SnSe2O6F2 (#14)
functional: ML-r²SCAN+rVV10 shifted to the HSE06 gap
long-wavelength Δn: 0.115

TiCaSrK6O10 (#107), calculated at 300 K
functional: ML-r²SCAN
median group velocity of heat-carrying phonons: 2.77 km s⁻¹

PSb(SeO3)4 (Pnma)
functional: ML-r²SCAN
me* (DOS): 2.53 m0

CuMn6 (C2/m)
functional: ML-r²SCAN
bulk modulus: 82 GPa

In2CaTeSe6 (#122)
functional: ML-r²SCAN+rVV10
κ_min: 0.353 W/m-K

Al3Zn4Sr2Si (#115)
functional: ML-r²SCAN
interband part of Im ε(ω) at a photon energy of 0.5 eV: 59

Na2HfF6 (P-62m)
functional: ML-GW (G₀W₀@r²SCAN)
estimated Eg (with SOC): 9.09 eV

Li2NaPO4 (#61)
functional: ML-r²SCAN shifted to the HSE06 gap
estimated absorption onset energy minus bandgap: 0.935 eV